Approximate values: calculated results with some random noise added.

The approximate DFT (r2SCAN) functional places the Em (3D) for V_N-mediated O_N diffusion in zinc blende BN (F-43m, +2 charge state) (remark: The guest and the vacancy have formal charges of one sign, so they may repel, and be kept together only by the definition) at 6.9 eV.
When diffusion of interstitial Mn in hexagonal BN (P63/mmc, +2 charge state, unpaired electrons: 5) is treated with approximate DFT (r2SCAN), the 2D migration barrier in the (0 0 1) plane is about 0.45 eV.
Using approximate DFT (r2SCAN), we find that the Em (3D) for Ge migration by the interstitial mechanism in ZnTe (F-43m, zinc-blende, charge 0) (remark: The lowest form's or the saddle's largest moves, in the smaller cell and then in HSE06, add up to over 0.8 Å, so HSE06's value is less sure) is 0.61 eV.
For diffusion of interstitial Fe in α-quartz GeO2 (P3121, +3 charge state, unpaired electrons: 5), the approximate hybrid DFT (HSE06) migration barrier Em in the [0 0 1] direction is about 0.26 eV.
The approximate DFT (r2SCAN) value of the Em (3D) for diffusion of interstitial Mo in bixbyite In2O3 (Ia-3, +3 charge state, unpaired electrons: 3) (remark: At the lowest form or the saddle a carrier is only weakly bound, and spreads over much of the supercell) is 2.3 eV.
This section concerns diffusion of interstitial Ti in bixbyite In2O3 (Ia-3, +4 charge state) (remark: In r2SCAN a form with the displaced host atom further from the guest, or the host further rearranged, lies up to 0.2 eV below the lowest compact form), whose Em (3D) in approximate hybrid DFT (HSE06) is about 1.51 eV.
Approximate DFT (r2SCAN) | V_Zr-mediated Pt_Zr diffusion in rock salt ZrN (Fm-3m) | Em (3D) | 2.81 eV
For reference, the approximate hybrid DFT (HSE06) Em (3D) for V_S-mediated Cl_S diffusion in zinc blende ZnS (F-43m, +3 charge state) (remark: The guest and the vacancy have formal charges of one sign, so they may repel, and be kept together only by the definition) is 2.30 eV.
This section concerns Zr migration by the vacancy mechanism in GaAs (F-43m, zinc-blende, on Ga's site, paired with a vacancy of Ga, charge -2), whose Em (3D) in approximate DFT (r2SCAN) is about 2.3 eV.
